Approximate values: calculated results with some random noise added.

Going by approximate DFT-HSE06, the metastable transition level below conduction band (+1/0) for the F(i)–F(i) complex in gallium nitride (remark: the host may rearrange around F_i–F_i(+1); the host may rearrange around F_i–F_i(0)) should be 1.35 eV.
The approximate DFT-HSE06 value of the metastable transition level below conduction band (+1/0) for the Al(Zn)–In(Zn) complex in zinc selenide is about 0.6 eV.
In approximate DFT-HSE06, the metastable transition level below conduction band (+2/+1) associated with the F(C)–Ge(Si) complex in 4H-silicon carbide is 2.74 eV.
Density functional theory with approximate DFT-HSE06 puts the metastable transition level below conduction band (+2/+1) for the Sn(Ga)–H(i) complex in gallium arsenide at about 0.75 eV.
We report the approximate DFT-HSE06 metastable transition level below conduction band (0/-1) for the C(O)–H(i) complex in bixbyite indium oxide as about 0.4 eV.
Here the metastable transition level below conduction band (+5/+4) for Al on Zr's site next to N on O's site in monoclinic ZrO2 (P21/c) (remark: Al_Zr–N_O(+4) has rearranged away from the named sites) is given by approximate DFT-HSE06 as about 5.10 eV.
Approximate DFT-HSE06 | the Sn(In)–O(i) complex in bixbyite indium oxide | metastable transition level below conduction band (0/-1) | about 0.93 eV
Our approximate DFT-HSE06 estimate of the metastable transition level below conduction band (+3/+2) for the C(N)–Mg(Al) complex in aluminum nitride is about 4.47 eV.
The metastable transition level below conduction band (+5/+4) obtained with approximate DFT-HSE06 for the C(O)–Hf(In) complex in cubic indium oxide (remark: the host may rearrange around C_O–Hf_In(+5); C_O–Hf_In(+5) may not be converged) is about 0.67 eV.
Q: What is the approximate DFT-HSE06 metastable transition level below conduction band (+1/0) for the Al(Zn)–H(i) complex in cubic zinc sulfide? A: about 2.86 eV.
Property: metastable transition level below conduction band (+7/+6); system: the S(O)–Ga(i) complex in β-gallium oxide (No. 12) (remark: S_O–Ga_i(+7) may not be converged); approximate DFT-HSE06 value: 2.50 eV.
We consider the Li(Mg)–N(O) complex in magnesium oxide, for which the approximate DFT-HSE06 metastable transition level below conduction band (+3/+2) is 5.38 eV.
Note that the approximate DFT-HSE06 metastable transition level below conduction band (+6/+5) for the N(O)–V(O) complex in HZO (No. 7, ordered alloy) (remark: N_O–v_O(+5) may not be converged; a level of N_O–v_O may be missing) is about 5.2 eV.
[approximate DFT-HSE06] The metastable transition level below conduction band (+1/0) for the Be(Ga)–V(N) complex in gallium nitride is about 2.0 eV.
Going by approximate DFT-HSE06, the metastable transition level below conduction band (+2/+1) for the O(i)–O(i) complex in HZO (No. 7, ordered alloy) should be about 4.47 eV.
